{"compound": "RbGaGe", "space_group": "P4/nmm, tetragonal", "system": "Ge_Rb–Rb_Ge double antisite, charge: 0", "method": "ML-r²SCAN", "energy to exchange two nearby atoms [eV]": 2.81}
{"compound": "CuGaAl2S5", "space_group": "C2", "system": "Ga and Al on each other's sites, charge: 0", "method": "ML-r²SCAN", "energy to exchange two nearby atoms [eV]": 0.04}
{"compound": "In₄SnSe₄", "space_group": "P4/mmm, tetragonal", "system": "In_Sn–Sn_In double antisite, charge: 0", "method": "ML-r2SCAN+rVV10", "energy to exchange two nearby atoms [eV]": 0.38}
{"compound": "MgZrSe₃", "space_group": "I4₁/amd, tetragonal", "system": "Zr_Se–Se_Zr double antisite, charge: 0", "method": "ML-r²SCAN", "energy to exchange two nearby atoms [eV]": 6.40}
{"compound": "W5Ga3", "space_group": "I4/mcm", "system": "Ga and W on each other's sites, charge: 0", "method": "ML-r²SCAN", "energy to exchange two nearby atoms [eV]": 1.46}
{"compound": "HgCo₂Te₄", "space_group": "Fd3̄m, cubic", "system": "Co_Hg–Hg_Co double antisite, charge: 0", "method": "ML-r²SCAN", "energy to exchange two nearby atoms [eV]": 1.06}
{"compound": "BaCaTa₂O₇", "space_group": "Immm, orthorhombic", "system": "Ba_Ca–Ca_Ba double antisite, charge: 0", "method": "ML-r²SCAN", "energy to exchange two nearby atoms [eV]": 1.13}
{"compound": "Sr8AlRh3O16", "space_group": "I-42m", "system": "Sr and Rh on each other's sites, charge: 0", "method": "ML-r²SCAN", "energy to exchange two nearby atoms [eV]": 3.86}